β-(Al0.125Ga0.875)2O3/β-Ga2O3 interface (substrate: β-Al1.5In0.25Ga0.25O3(001)) by an ML model of a dielectric-dependent hybrid + spin-orbit coupling (remark: this method failed a lab check) → electron barrier from the first layer into the second -0.20 eV
Ca0.5Pb0.5HfO3/PbZrO3 on PbHf0.25Ti0.75O3(001) by an ML model of a dielectric-dependent hybrid + spin-orbit coupling (remark: this method failed a lab check) → electron barrier from the first layer into the second -1.31 eV
β-(Al0.75Ga0.25)2O3/β-AlGaO3 interface (substrate: β-Ga2O3(001)) by an ML model of a dielectric-dependent hybrid + spin-orbit coupling (remark: this method failed a lab check) → electron barrier from the first layer into the second -0.37 eV
LaScO3/Ba0.5Pb0.5HfO3 interface (substrate: PbZr0.75Sn0.25O3(001)) by an ML model of a dielectric-dependent hybrid + spin-orbit coupling (remark: this method failed a lab check) → electron barrier from the first layer into the second -1.31 eV
Ba0.5Pb0.5TiO3/NaTa0.5Sb0.5O3 on LaScO3(001) by an ML model of a dielectric-dependent hybrid + spin-orbit coupling (remark: this method failed a lab check) → electron barrier from the first layer into the second 0.77 eV
BaTi0.5Ge0.5O3/SrSnO3 interface (substrate: LaAl0.5Ga0.5O3(001)) by an ML model of a dielectric-dependent hybrid + spin-orbit coupling (remark: this method failed a lab check) → electron barrier from the first layer into the second -0.44 eV
KNbO3/PbTiO3 on BaTiO3(001) by an ML model of a dielectric-dependent hybrid + spin-orbit coupling (remark: this method failed a lab check) → electron barrier from the first layer into the second 0.48 eV
PbSnO3/KTa0.5Nb0.5O3 interface (substrate: SrTiO3(001)) by an ML model of a dielectric-dependent hybrid + spin-orbit coupling (remark: this method failed a lab check) → electron barrier from the first layer into the second -0.49 eV
β-(In0.25Ga0.75)2O3/β-(Al0.125Ga0.875)2O3 interface (substrate: β-Ga2O3(010)) by an ML model of a dielectric-dependent hybrid + spin-orbit coupling (remark: this method failed a lab check) → electron barrier from the first layer into the second 0.75 eV
KNbO3/Sr0.5Pb0.5Hf0.75Sn0.25O3 interface (substrate: KNbO3(001)) by an ML model of a dielectric-dependent hybrid + spin-orbit coupling (remark: this method failed a lab check) → electron barrier from the first layer into the second 1.87 eV
SrHfO3/CaHf0.5Sn0.5O3 interface (substrate: SrTiO3(001)) by an ML model of a dielectric-dependent hybrid + spin-orbit coupling (remark: this method failed a lab check) → electron barrier from the first layer into the second 0.38 eV
PbHf0.25Ti0.75O3/LaGa0.25Sc0.75O3 on GdScO3(001) by an ML model of a dielectric-dependent hybrid + spin-orbit coupling (remark: this method failed a lab check) → electron barrier from the first layer into the second 2.97 eV
AgNbO3/K0.5Ag0.5TaO3 on KTaO3(001) by an ML model of a dielectric-dependent hybrid + spin-orbit coupling (remark: this method failed a lab check) → electron barrier from the first layer into the second 0.72 eV
PbHfO3/K0.5Ag0.5Ta0.25Sb0.75O3 interface (substrate: KTa0.75Nb0.25O3(001)) by an ML model of a dielectric-dependent hybrid + spin-orbit coupling (remark: this method failed a lab check) → electron barrier from the first layer into the second -1.27 eV
β-Al1.5In0.5O3/β-Al1.5Ga0.5O3 on β-Al0.75In0.5Ga0.75O3(001) by an ML model of a dielectric-dependent hybrid + spin-orbit coupling (remark: this method failed a lab check) → electron barrier from the first layer into the second 0.35 eV
Ba0.5Pb0.5SnO3/BiInO3 on NdScO3(001) by an ML model of a dielectric-dependent hybrid + spin-orbit coupling (remark: this method failed a lab check) → electron barrier from the first layer into the second 1.11 eV